Surrogate-model predictions

The germanium–gallium complex (Ge_Ga–Gaᵢ) in wurtzite GaN was studied in ML-predicted hybrid DFT (HSE06) (remark: shallow levels aren't counted), where its trap depth Ec − Et (2+/4+) equals 1.85 eV.
The gallium–zirconium complex (Ga_O–Zr_Mg) in rock-salt MgO was studied in ML-estimated hybrid DFT (HSE06) (remark: shallow levels aren't counted), where its trap depth Ec − Et (2+/3+) equals 4.49 eV.
Within surrogate hybrid DFT (HSE06), the beryllium–calcium complex (Be_Ge–Ca_Ge) in rutile GeO₂ (remark: shallow levels aren't counted) is found to have a trap depth Ec − Et (2-/-) of 2.19 eV.
Pd on Si's site next to interstitial Si in diamond cubic Si [Fd-3m] was studied in ML-predicted hybrid DFT (HSE06) (remark: shallow levels aren't counted), where its trap depth Ec − Et (+/2+) equals 0.99 eV.
Within ML-predicted hybrid DFT (HSE06), the chromium–oxygen complex (Cr_C–O_C) in 4H-SiC [P6₃mc] (remark: shallow levels aren't counted) is found to have a trap depth Ec − Et (-/0) of 0.33 eV.
The phosphorus–iron complex (P_Al–Feᵢ) in α-Al₂O₃ was studied in surrogate hybrid DFT (HSE06) (remark: shallow levels aren't counted), where its trap depth Ec − Et (-/0) equals 2.27 eV.
Within ML-estimated hybrid DFT (HSE06), the gallium–lutetium complex (Ga_As–Lu_Ga) in zinc-blende GaAs [F-43m] (remark: shallow levels aren't counted) is found to have a trap depth Ec − Et (2-/-) of 0.44 eV.
The aluminum–nitrogen complex (Al_Ca–Nᵢ) in alpha-CaF₂ was studied in ML-hybrid DFT (HSE06) (remark: shallow levels aren't counted), where its trap depth Ec − Et (0/+) equals 5.8 eV.
Within ML-hybrid DFT (HSE06), the strontium–tungsten complex (Sr_Hf–W_Hf) in HfO₂ [Pca2₁] (remark: shallow levels aren't counted) is found to have a trap depth Ec − Et (8-/6-) of 0.12 eV.
The vacancy–chromium complex (V_Si–Crᵢ) in quartz (SiO₂) [P3₂21] was studied in ML-estimated hybrid DFT (HSE06) (remark: shallow levels aren't counted), where its trap depth Ec − Et (4-/3-) equals 0.19 eV.
Cd on Zn's site next to a vacancy of Zn in InGaZnO4 [P2/m] (an ordered alloy) was studied in ML-estimated hybrid DFT (HSE06) (remark: shallow levels aren't counted), where its trap depth Ec − Et (+/2+) equals 2.62 eV.
Within surrogate hybrid DFT (HSE06), Ba on Zr's site next to Be on Zr's site in monoclinic ZrO2 [P21/c] (remark: shallow levels aren't counted) is found to have a trap depth Ec − Et (4-/2-) of 2.64 eV.
The boron–calcium complex (B_Si–Ca_Si) in beta-Si₃N₄ [P6₃/m] was studied in ML-predicted hybrid DFT (HSE06) (remark: shallow levels aren't counted), where its trap depth Ec − Et (-/0) equals 4.62 eV.
Within estimated hybrid DFT (HSE06), the nickel–carbon complex (Ni_La–Cᵢ) in hexagonal La₂O₃ (remark: shallow levels aren't counted) is found to have a trap depth Ec − Et (4-/3-) of 0.88 eV.
Within ML-hybrid DFT (HSE06), the beryllium–vacancy complex (Be_Si–V_Si) in zinc-blende SiGe (compositionally ordered alloy) (remark: shallow levels aren't counted) is found to have a trap depth Ec − Et (2-/-) of 0.51 eV.
Within estimated hybrid DFT (HSE06), the fluorine–nitrogen complex (F_O–Nᵢ) in rutile SnO₂ [P4₂/mnm] (remark: shallow levels aren't counted) is found to have a trap depth Ec − Et (3+/4+) of 2.71 eV.
The aluminum–molybdenum complex (Al_Si–Mo_Si) in hafnon (HfSiO₄) was studied in ML-predicted hybrid DFT (HSE06) (remark: shallow levels aren't counted), where its trap depth Ec − Et (0/+) equals 3.86 eV.
The germanium–tin complex (Ge_Sr–Sn_Sr) in tetragonal SrTiO₃ was studied in ML-estimated hybrid DFT (HSE06) (remark: shallow levels aren't counted), where its trap depth Ec − Et (2-/0) equals 0.08 eV.